Estimated by a model fitted to DFT

ML-hybrid DFT (HSE06) gives an Al–Lu defect pair (AlHf–LuHf) in monoclinic HfO2 (remark: shallow levels aren't counted) a transition level ε(2-/0) measured from the VBM of 1.43 eV.